Output of a DFT surrogate for known or invented materials.

## Fr2HgO2(112) slab (I4/mmm, tetragonal), from the bulk band edges
ML-HSE results
ionization energy: 4.2 eV

## Ga2S3 (gallium(III) sulfide) (P61, hexagonal), (10-10) slab, from the bulk band edges
ML-HSE results
ionization energy: 6.6 eV

## Ba3SrBe3Te3F7 (P4/nmm), (001) surface, from the bulk band edges
ML-HSE results
ionization energy: 3.6 eV

## Zn3Te2S(101) slab (P21, monoclinic), from the bulk band edges
ML-HSE results
ionization energy: 5.9 eV

## Rb2NiS2 (Immm), (010) surface, from the bulk band edges
ML-HSE results
ionization energy: 5.1 eV

## SrO (Fm-3m), (110) surface, from the bulk band edges
ML-HSE results
ionization energy: 4.6 eV

## Ba2Fe3O8(10-2) slab (P-1, triclinic), from the bulk band edges
ML-HSE results
ionization energy: 5.9 eV

## LaHfSbO6(10-10) slab (P-31c, trigonal), from the bulk band edges
ML-HSE results
ionization energy: 7.4 eV

## Ag2CdCr2O8·2H2O (P-1), (01-1) surface, from the bulk band edges
ML-HSE results
ionization energy: 7.2 eV

## BaFe2O(BO3)2(0001) slab (R32, rhombohedral), from the bulk band edges
ML-HSE results
ionization energy: 4.9 eV

## YCO3(01-12) slab (R-3c, rhombohedral), from the bulk band edges
ML-HSE results
ionization energy: 7.5 eV

## La4N2O3(0001) slab (P-3m1, trigonal), from the bulk band edges
ML-r²SCAN results
ionization energy: 4.3 eV

## LiMgAl7P8(100) slab (F-43m, cubic), from the bulk band edges
ML-HSE results
ionization energy: 5.7 eV

## Si41C39(010) slab (Cm, monoclinic), from the bulk band edges
ML-HSE results
ionization energy: 5.9 eV

## SrZn2Si2CO9(010) slab (P2/c, monoclinic), from the bulk band edges
ML-r2SCAN+U results
ionization energy: 7.1 eV

## C11H19ClN2Pd(100) slab (P-1, triclinic), from the bulk band edges
ML-HSE results
ionization energy: 6.0 eV

## Cs3La2Ga5P8(111) slab (Cm, monoclinic), from the bulk band edges
ML-r2SCAN+rVV10 results
ionization energy: 3.4 eV

## HgSc2S4 (Fd-3m), (111) surface, from the bulk band edges
ML-HSE results
ionization energy: 5.3 eV

## NaBa2GaSe4(001) slab (Pnma, orthorhombic), from the bulk band edges
ML-HSE results
ionization energy: 4.7 eV

## Ag3HgVO4(20-1) slab (P1, triclinic), from the bulk band edges
ML-HSE results
ionization energy: 6.2 eV

## BaZn2Ga2As3P(01-1) slab (P-1, triclinic), from the bulk band edges
ML-r²SCAN results
ionization energy: 4.1 eV

## HgCl2 (mercury(II) chloride) (Fm-3m, cubic), (111) slab, from the bulk band edges
ML-HSE results
ionization energy: 8.3 eV

## Al(ClO3)3 (P63), (10-10) surface, from the bulk band edges
ML-r²SCAN results
ionization energy: 9.4 eV

## GeAs2S4(31-3) slab (Cm, monoclinic), from the bulk band edges
ML-HSE results
ionization energy: 5.5 eV

## Cs2Ba(NH2)4(001) slab (P-1, triclinic), from the bulk band edges
ML-r²SCAN results
ionization energy: 3.3 eV

## HgCd2O3(10-11) slab (R-3m, rhombohedral), from the bulk band edges
ML-r²SCAN results
ionization energy: 5.4 eV

## Ba2TiO4 (barium orthotitanate) (I4/mmm, tetragonal), (001) slab, from the bulk band edges
ML-r2SCAN+U results
ionization energy: 3.4 eV

## AgSc(MoO4)2(001) slab (C2/m, monoclinic), from the bulk band edges
ML-HSE results
ionization energy: 7.1 eV

## ordered MgGeAs0.5P1.5(201) slab (C2, monoclinic), from the bulk band edges
ML-HSE results
ionization energy: 5.4 eV

## ordered InTe0.5S2.5(10-3) slab (P-1, triclinic), from the bulk band edges
ML-r2SCAN+rVV10 results
ionization energy: 6.1 eV

## Ca6SiO12 (R-3), (10-11) surface, from the bulk band edges
ML-HSE results
ionization energy: 5.5 eV

## Sr(H2SeO4)2(HSeO4)2(010) slab (P-1, triclinic), from the bulk band edges
ML-r2SCAN+rVV10 results
ionization energy: 8.4 eV